# Values estimated by a neural network for real and hypothetical materials

Within ML-r2SCAN+rVV10, In13Ga2Se64S21 glass (at.%) (remark: a learned potential made the glass) is found to have a Young's modulus of 17.5 GPa.
Within ML-HSE06 + SOC, the InGaAs (In content 56.25%)/InPSb (Sb content 18.75%) heterojunction grown on GaAs(001) (remark: this method failed a lab check) is found to have a valence band step from InP0.8125Sb0.1875 to In0.5625Ga0.4375As of -0.05 eV.
CdGa2Te3Se (space group P1) was studied in ML-r2SCAN and r2SCAN+rVV10, where its electronic dielectric constant equals 8.3.
Within ML-r2SCAN+U, Sr3Ga2O6 (space group R-3m) is found to have an E_form of -2.68 eV per atom.
Bi(0001) on β-YF3-type YF3(001) was studied in ML-r2SCAN+rVV10 with HSE06 band edges, where its n-type Schottky barrier height equals 4.44 eV.
Within ML-PBEsol, CoAl4PdB2 (space group Pmn21) is found to have a shear modulus G of 78 GPa.
Cd8Bi8Br7ClO16 (space group I-4) was studied in ML-r2SCAN+U, where its bulk elastic modulus equals 42.8 GPa.
Within an ML model of a dielectric-dependent hybrid + SOC, the AgNbO3/LaYO3 heterojunction grown on SrTiO3(001) (remark: this method failed a lab check) is found to have a conduction band step from AgNbO3 to LaYO3 of 3.79 eV.
Mn6SiSn2Ge3 (space group P21) was studied in ML-r²SCAN, where its shear modulus G equals 56 GPa.
BaSm2GePtSeO11 (space group Pm) was studied in ML-r²SCAN, where its electronic dielectric constant equals 4.23.
the GaAsSb (Sb content 62.5%)/AlGaAs (Al content 75%) heterojunction grown on GaAs(001) was studied in ML-HSE06 + SOC (remark: this method failed a lab check), where its valence band step from Al0.75Ga0.25As to GaAs0.375Sb0.625 equals 1.26 eV.
Within ML-r2SCAN+rVV10 with HSE06 band edges, a film of TaP(001) on Sb2S3(100) (remark: this method failed a lab check) is found to have an n-type Schottky barrier height of 0.98 eV.
Th2Tl3Si28 (space group P-3m1) was studied in ML-r²SCAN, where its shear modulus G equals 43.2 GPa.
Within ML-r2SCAN+rVV10, the (100) surface of RbMnP (space group P4/nmm) (from the bulk band edges) is found to have an ionization energy of 2.93 eV.
Within ML-r2SCAN+rVV10, ZnO–GeO2–In2O3–Ga2O3 glass (57.3 mol% ZnO, 25.7 mol% GeO2, 8.8 mol% In2O3, 8.2 mol% Ga2O3) (remark: a learned potential made the glass) is found to have a formation energy per atom of -1.72 eV per atom.
Mg4CdPo4Te (space group I-4) was studied in ML-r²SCAN, where its predicted E_gap equals 1.57 eV.